Machine-learning estimates, not calculations

surrogate r2SCAN+rVV10 run on Pnma IrGe(011) on R-3m KPrO2(10-14) (remark: this method failed a lab check: work of separation) finished: interface separation energy = 1.08 J m⁻²
surrogate r2SCAN+rVV10 run on tetragonal FePt(001)/orthorhombic YSi(111) stack finished: interface separation energy = 4.1 J m⁻²
surrogate r2SCAN+rVV10 run on tetragonal ZnSiAs₂(110)/rhombohedral RbDyO₂(101̄4) stack finished: interface separation energy = 0.77 J m⁻²
surrogate r2SCAN+rVV10 run on L12 Ni₃Si(111)/rhombohedral GaF₃(0001) stack (remark: this method failed a lab check: work of separation) finished: interface separation energy = 1.39 J m⁻²
surrogate r2SCAN+rVV10 run on Fdd2 Y3Ge5(010) on P4/mbm Nb3B2(110) finished: interface separation energy = 2.94 J m⁻²
surrogate r2SCAN+rVV10 run on rhombohedral Ti₂O₃(112̄0)/orthorhombic ScGe(010) stack finished: interface separation energy = 1.47 J m⁻²
surrogate r2SCAN+rVV10 run on Cd(0001)/LiTaO₃(101̄0) stack (remark: this method failed a lab check: a work of adhesion's change between two substrates) finished: work of interfacial separation per unit area = 0.45 J m⁻²
surrogate r2SCAN+rVV10 run on cubic LaMg(110)/tetragonal SnO₂(100) stack (remark: this method failed a lab check: work of separation) finished: interface separation energy = 4.93 J m⁻²